Approximate values from a learned model for real and hypothetical materials (not simulated directly).

compound, space group, method, limiting efficiency of a 0.5-micrometre-thick solar cell based on the direct absorption spectrum [%]
SiBCP, R3m, ML-r2SCAN shifted to the HSE06 gap, 0.0
Ag3VS4, C2/c, ML-r2SCAN shifted to the HSE06 gap, 21.1
Si14H18Br2Pt2, C2, ML-r2SCAN+rVV10 shifted to the HSE06 gap, 10.7
TaGe3B2P2N11, P3m1, ML-r2SCAN shifted to the HSE06 gap, 2.4
Sr4H14Au2C15Br2O9, C2/m, ML-r2SCAN+rVV10 shifted to the HSE06 gap, 0.4
HgMnGa4S8, C2, ML-r2SCAN shifted to the HSE06 gap, 5.7
ZrCaN2, Pna21, ML-r2SCAN shifted to the HSE06 gap, 0.7
AgGdS2O8, C2/m, ML-r2SCAN shifted to the HSE06 gap, 0.0
KBrF2, C2/m, ML-r2SCAN+rVV10 shifted to the HSE06 gap, 0.2
WIrSe4, Cm, ML-r2SCAN+rVV10 shifted to the HSE06 gap, 26.2
C4H4GePr2O6V2, C2/c, ML-r2SCAN+rVV10 shifted to the HSE06 gap, 8.6
CdSr2B2O6, Cc, ML-r2SCAN shifted to the HSE06 gap, 0.0
C2H3P5O2, P212121, ML-r2SCAN+rVV10 shifted to the HSE06 gap, 0.3
FeBiSeO6, P-31c, ML-r2SCAN+U shifted to the HSE06 gap, 5.5
FeCaO2F, C2/m, ML-r2SCAN+U shifted to the HSE06 gap, 0.3
PtGeOS2, C2/m, ML-r2SCAN+rVV10 shifted to the HSE06 gap, 9.6